Approximate values: calculated results with some random noise added.

As for Cu as an interstitial at the interface of Si0.5Ge0.5 on Si(001) (1.69×10¹⁴ per cm²) (remark: another sort of site lies lower; the alloy is an ordered stand-in), the E(impurity at interface) − E(impurity in bulk Si) with approximate HSE06 comes out at about 0.0 eV.
Modelling interstitial fluorine at the interface of GaP grown on (001)-oriented silicon (0.84×10¹⁴ cm⁻²) with approximate r²SCAN, one finds that the interfacial segregation energy relative to bulk GaP is about -0.19 eV.
Property: interfacial segregation energy relative to bulk AlN; system: B substituting for Al or Ga at the AlN/GaN(0001) interface (2.85×10¹⁴ cm⁻²); approximate HSE06 value: about -0.1 eV.
With the approximate r²SCAN functional, the interfacial segregation energy relative to bulk In0.5Ga0.5As for Sc substituting for Ga or In at the In0.5Ga0.5As/InP(001) interface (1.43×10¹⁴ cm⁻²) works out to -0.14 eV.
Based on approximate r²SCAN, the interfacial segregation energy relative to bulk GaN for Sb in place of N at the interface of In0.25Ga0.75N on GaN(0001) (2.85×10¹⁴ per cm²) is estimated at about -0.63 eV.
Note that the approximate r²SCAN E(impurity at interface) − E(impurity in bulk Si) for B in place of Ge or Si at the interface of Si0.75Ge0.25 on Si(110) (0.6×10¹⁴ per cm²) (remark: the alloy is an ordered stand-in) is -0.1 eV.
What does approximate r²SCAN give for the interfacial segregation energy relative to bulk GaAs of the copper interstitial at the interface between In0.25Ga0.75As and the GaAs(001) substrate (1.56×10¹⁴ cm⁻²)? about -0.1 eV.
With the approximate HSE06 functional, the E(impurity at interface) − E(impurity in bulk Si) for an interfacial Pb_Ge or Pb_Si defect in the Si0.5Ge0.5/Si(001) heterostructure (1.69×10¹⁴ cm⁻²) (remark: the alloy is an ordered stand-in) works out to -0.11 eV.
Q: What is the approximate HSE06 interfacial segregation energy relative to bulk AlN for the AlN/GaN(0001) heterojunction with an interfacial Te_N defect (2.85×10¹⁴ cm⁻²)? A: -1.08 eV.
In this work, the interfacial segregation energy relative to bulk AlAs for the AlAs/GaAs(001) heterojunction with an interfacial Bi_As defect (1.56×10¹⁴ cm⁻²) at the approximate r²SCAN level is -0.37 eV.
Note that the approximate HSE06 interfacial segregation energy relative to bulk Al0.25Ga0.75As for Si substituting for Al or Ga at the Al0.25Ga0.75As/GaAs(001) interface (1.56×10¹⁴ cm⁻²) is about 0.0 eV.
Method: approximate r²SCAN; property: E(impurity at interface) − E(impurity in bulk Ge); structure: F as an interstitial at the interface of Ge on Si(111) (1.95×10¹⁴ per cm²) (remark: another sort of site lies lower); value: about 0.0 eV.
The approximate r²SCAN result for the interfacial segregation energy relative to bulk GaAs of the Al0.25Ga0.75As/GaAs(001) heterojunction with an interfacial Sb_As defect (1.56×10¹⁴ cm⁻²) is 0.0 eV.
With approximate r²SCAN, the E(impurity at interface) − E(impurity in bulk Ge) for interstitial copper at the interface of GaAs grown on (110)-oriented germanium (1.46×10¹⁴ cm⁻²) (remark: another sort of site lies lower) is about 0.02 eV.
Approximate HSE06 puts the interfacial segregation energy relative to bulk Si0.25Ge0.75 for Pb_Ge or Pb_Si at the Ge/Si0.25Ge0.75(001) heterointerface (1.59×10¹⁴ cm⁻²) (remark: the alloy is an ordered stand-in) at -0.01 eV.
